Machine-learning estimates, not calculations

ML-HSE06 run on β-Si3N4 (space group P63/m), Si on N's site next to Sn on Si's site (remark: shallow levels aren't counted) finished: double donor level (2+/+) above E_v = 1.53 eV
estimated HSE06 run on alpha-aluminum(III) oxide, Mo_Al–Be_Al pair (remark: shallow levels aren't counted) finished: double donor level (2+/+) above E_v = 2.16 eV